Estimates, from a fitted model

# ML-estimated elastic stiffness constant C44 [GPa]; ML-estimated highest phonon frequency [cm-1]
KZnBr3 (R-3): 5.6 241
ScSi2Mo2C: 100 620
MnAlAg2: 67 233
Ta1.14Mo2.86: 100 266
Zn0.629Co0.111Fe0.18Mg0.08Al2O4: 140 811
EuTi0.87Nb0.13O3: 100 644
Nb0.4Mo0.6: 71 274
CeY5: 23 155
Sc0.8Mg0.2Al2: 65 344
Mg0.96Mn0.04O2H2: 22 3979
C0.95O0.05: 44 1763
Nd2Ge2O7: 49 843
Rb2BeBr2I2: 4.5 459
Mg0.08Al2Fe0.18Ni0.0592Zn0.6808O4: 140 812
Al0.1Zr0.9N0.935 (Fm-3m): 150 567
FeRh3: 160 235
PbCl0.323F2.907 (P63/mcm): 15 619
Co2.38Zn0.05Fe0.47Ca0.12Al1.98Si3O12: 100 993
SrGeF6: 25 643
Mg0.91Cu0.09O: 130 583
YIn4AsO10: 55 834
Ta0.7Mn2.3: 110 301
Rb0.85Cs0.15F: 9 185
Sm2Os2O7: 90 680